Within ML-r2SCAN+U, SbIr$_{2}$BAs$_{2}$O$_{10}$ (P2$_{1}$/m) is found to have a P-wave velocity V$_{P}$ of 4.38 km s⁻¹.
ScMgF5 (C2/c) was studied in ML-r2SCAN+U, where its P-wave velocity V$_{P}$ equals 7.27 km s⁻¹.
Within ML-DFT-r2SCAN, Sr4Si2Ga3 (C2/m) is found to have a P-wave velocity V$_{P}$ of 4.41 km s⁻¹.
Within ML-DFT-r2SCAN, Nb$_{2}$NiIr$_{2}$CuAl$_{2}$ (P$\bar{4}$m2) is found to have a P-wave velocity V$_{P}$ of 5.12 km s⁻¹.
ZnPd$_{4}$N$_{2}$ (C2/m) was studied in ML-DFT-r2SCAN, where its P-wave velocity V$_{P}$ equals 4.47 km s⁻¹.
Within ML-DFT-r2SCAN, PdRh$_{2}$B$_{2}$ (Fddd) is found to have a P-wave velocity V$_{P}$ of 5.81 km s⁻¹.
Within ML-DFT-r2SCAN, CaMnPtAs$_{2}$ (I$\bar{4}$m2) is found to have a P-wave velocity V$_{P}$ of 3.64 km s⁻¹.
Within ML-r2SCAN+rVV10, sodium yttrium sulfide (NaYS$_{2}$) (R$\bar{3}$m) is found to have a P-wave velocity V$_{P}$ of 5.43 km s⁻¹.
Within ML-DFT-r2SCAN, MnNiSb$_{2}$ (Pmc2$_{1}$) is found to have a P-wave velocity V$_{P}$ of 3.93 km s⁻¹.
Sc$_{4}$Ga$_{3}$Sn (Imm2) was studied in ML-DFT-r2SCAN, where its P-wave velocity V$_{P}$ equals 5.40 km s⁻¹.
Within ML-DFT-r2SCAN, MnAgZn$_{4}$Al$_{2}$ (R$\bar{3}$m) is found to have a P-wave velocity V$_{P}$ of 4.61 km s⁻¹.
AlSnO2N (C2/m) was studied in ML-DFT-r2SCAN, where its P-wave velocity V$_{P}$ equals 7.66 km s⁻¹.
MgBeSi (Pnma) was studied in ML-DFT-r2SCAN, where its P-wave velocity V$_{P}$ equals 8.21 km s⁻¹.
Within ML-r2SCAN+rVV10, SnGeTe$_{3}$ (P$\bar{3}$1m) is found to have a P-wave velocity V$_{P}$ of 2.69 km s⁻¹.
Within ML-DFT-r2SCAN, antimony(V) oxide (Sb$_{2}$O$_{5}$) (C2/m) is found to have a P-wave velocity V$_{P}$ of 5.99 km s⁻¹.
Within ML-DFT-r2SCAN, La3RuNi8 (R3m) is found to have a P-wave velocity V$_{P}$ of 4.48 km s⁻¹.
Within ML-DFT-r2SCAN, La$_{2}$Rh$_{4}$ZnSi$_{3}$ (P$\bar{4}$m2) is found to have a P-wave velocity V$_{P}$ of 5.05 km s⁻¹.
Within ML-DFT-r2SCAN, Nb$_{3}$V$_{2}$In$_{8}$Ir$_{5}$W (C2/m) is found to have a P-wave velocity V$_{P}$ of 4.49 km s⁻¹.
Within ML-r2SCAN+rVV10, C$_{12}$H$_{20}$CuN$_{12}$Ag$_{2}$O$_{18}$ (P$\bar{1}$) is found to have a P-wave velocity V$_{P}$ of 4.15 km s⁻¹.
NaY$_{3}$Zn$_{2}$P$_{2}$O$_{4}$ (C2) was studied in ML-DFT-r2SCAN, where its P-wave velocity V$_{P}$ equals 5.88 km s⁻¹.
Within ML-DFT-r2SCAN, Mg$_{2}$InNbAs$_{4}$ (Pmn2$_{1}$) is found to have a P-wave velocity V$_{P}$ of 4.52 km s⁻¹.
Within ML-DFT-r2SCAN, HfZr$_{2}$Ga$_{4}$ (Cmc2$_{1}$) is found to have a P-wave velocity V$_{P}$ of 5.20 km s⁻¹.
Sc2Ir2GeSi (Pmc21) was studied in ML-DFT-r2SCAN, where its P-wave velocity V$_{P}$ equals 5.37 km s⁻¹.
Within ML-DFT-r2SCAN, La$_{2}$V$_{6}$Zn$_{6}$Pt$_{3}$Au (P$\bar{4}$m2) is found to have a P-wave velocity V$_{P}$ of 4.34 km s⁻¹.
Ca$_{5}$Rh$_{2}$ (C2/c) was studied in ML-DFT-r2SCAN, where its P-wave velocity V$_{P}$ equals 4.19 km s⁻¹.
Within ML-DFT-r2SCAN, Ac(CO$_{3}$)F (P$\bar{6}$2m) is found to have a P-wave velocity V$_{P}$ of 4.96 km s⁻¹.
Zn$_{21}$Ga$_{14}$Rh$_{4}$Au$_{6}$ (P3m1) was studied in ML-DFT-r2SCAN, where its P-wave velocity V$_{P}$ equals 4.00 km s⁻¹.
Ba$_{2}$H$_{3}$I (P$\bar{3}$m1) was studied in ML-DFT-r2SCAN, where its P-wave velocity V$_{P}$ equals 3.30 km s⁻¹.
Within ML-DFT-r2SCAN, SnMgNb$_{4}$ (F$\bar{4}$3m) is found to have a P-wave velocity V$_{P}$ of 5.02 km s⁻¹.
Within ML-DFT-r2SCAN, ordered KGa$_{0.5}$Al$_{0.5}$SeTe (C2) is found to have a P-wave velocity V$_{P}$ of 3.00 km s⁻¹.
Within ML-DFT-r2SCAN, In$_{6}$GaAl$_{12}$ (R$\bar{3}$) is found to have a P-wave velocity V$_{P}$ of 4.25 km s⁻¹.
Within ML-r2SCAN+rVV10, Ta$_{2}$NiTe$_{6}$ (C2/m) is found to have a P-wave velocity V$_{P}$ of 2.56 km s⁻¹.